Estimates, from a fitted model

# ML-estimated bulk modulus [gigapascals]
Tc3O | 292
SnLa3C | 63
FeI3 (iron(III) iodide) | 12.8
CaP12Ru4 | 172
CoCaAsF | 78
Ca1.6Gd0.4CoO4 | 134
MnEu2YbAs3 | 48.7
La2BaSe4 | 55
InScTiC | 120
AlIrLa [Pnma] | 104
S8Sc7 | 105
Ba0.16La0.84FeO2.833 | 160
Ba3MoNb0.99Ta0.01O8.5 | 69
Mo3Co3P | 290
Fe3P0.35S0.65 | 145
OF (oxygen monofluoride) | 4.48